Values estimated by a neural network for real and hypothetical materials (not first-principles results)

crystal; symmetry; case; functional; remark; result
orthorhombic Ag1 Cu2 Ga2; Cmmm, orthorhombic; point defect V_Ga⁰, Ga-rich limit; ML-r²SCAN; -; E_form 0.6 eV
bilayer MoSb2; -; -; ML-r²SCAN+rVV10; this method failed a lab check; reversible work of separation per unit interface area 0.42 J m-2
Ba6Co25S27; P-1; (212) surface; ML-RPBE; -; N adsorption energy (RPBE) 0.8 eV
orthorhombic Cd2 Se3 Zn1; Cmc21, orthorhombic; point defect V_Zn⁰, Zn-rich limit; ML-r²SCAN+rVV10; -; E_form 3.8 eV
cubic ordered MnZr0.125Ti0.875O3; Pm-3m, cubic; -; ML-HSE06; -; predicted VBM–CBM gap 2.9 eV
trigonal In1 O6 Te1 Y1; P312, trigonal; -; ML-r²SCANh; -; predicted VBM–CBM gap 4.5 eV
hexagonal ordered HfIn0.5Ga0.5; P-6m2, hexagonal; -; ML-r²SCAN; -; predicted VBM–CBM gap 0.0 eV
rhombohedral Ga3 Zn3 Zr2; R3m, rhombohedral; -; ML-r²SCAN; -; heat of formation -0.4 eV/atom
rhombohedral As7 Ca14 Ge1 I13 Mg2; R-3m, rhombohedral; -; ML-r²SCAN+rVV10; -; G-modulus 19 GPa
AlHg6PCl6O7; P-1; -; ML-r²SCAN; -; ε_∞ (r2SCAN) 4.0
β-Al1.25In0.25Ga0.5O3/β-In0.25Ga1.75O3 on β-Al0.75Ga1.25O3(−201); -; -; an ML model of a dielectric-dependent hybrid + spin-orbit coupling; this method failed a lab check; conduction band step from β-Al1.25In0.25Ga0.5O3 to β-In0.25Ga1.75O3 -0.8 eV
hexagonal N1 Ta1; P63/mmc, hexagonal; -; ML-r²SCAN; -; intrinsic resistivity at 300 K 17 μΩ-cm
K2PaRh3Au4; R-3; -; ML-r²SCAN+rVV10; -; G-modulus 22 GPa
tetragonal Al4 Si3; P-4m2, tetragonal; -; ML-r²SCAN; -; bulk modulus B 82 GPa
NaSbO3/SrTixGe1−xO3 (x = 0.75) heterostructure (substrate: LaAl0.75Ga0.25O3(001)); -; -; an ML model of a dielectric-dependent hybrid + spin-orbit coupling; this method failed a lab check; conduction band step from NaSbO3 to SrTi0.75Ge0.25O3 1.0 eV
amorphous Zn45Sn30Nb15Si10 oxide; -; -; ML-r²SCAN with HSE06's shift; "a learned potential made the glass; this method failed a lab check"; predicted Tauc gap 3.4 eV
amorphous Ge0.06Te0.1Se0.84; -; -; ML-r²SCAN+rVV10; a learned potential made the glass; per-atom formation energy 0.1 eV/atom
amorphous Si0.53Sr0.21B0.15Sc0.11O1.66; -; -; ML-r²SCAN+rVV10; a learned potential made the glass; mass density 3.0 g cm⁻³
trigonal ordered Ba1.2Sr0.8B2O5; P-3, trigonal; -; ML-r²SCAN; without LO-TO splitting; maximum zone-center phonon frequency (no LO-TO splitting) 1427 cm^-1
C8H11SO7; P-1; -; ML-r²SCAN+rVV10; -; predicted VBM–CBM gap 3.2 eV
cubic Co1 O1; Fm-3m, cubic; (110) surface, from the bulk band edges; ML-r²SCAN+U; -; ionization energy 5.1 eV
cubic In3 Sb1; Pm-3m, cubic; (210) surface; ML-r²SCAN; -; specific surface energy 0.3 J m-2
monoclinic F1 O3 P1 Sn1; P21/c, monoclinic; at a temperature of 300 K; ML-r²SCAN+rVV10; -; isotopically pure lattice thermal conductivity 1.5 W/mK
film of cubic Ta3Al2C (100) on tetragonal Sr3Ti2O7 (001); -; -; ML-r²SCAN+rVV10 with HSE06 band edges; this method failed a lab check; E_c − E_F at the interface 0.0 eV